Estimates, from a fitted model

For each compound: ML-estimated highest phonon frequency [cm⁻¹]; ML-estimated volume per atom [Å³]; ML-estimated energy of formation [eV/atom]; ML-estimated heat conductivity [W/(cm K)]
Ba2 O6 Se1 Sr1 = 755 15.01 -2.5 0.017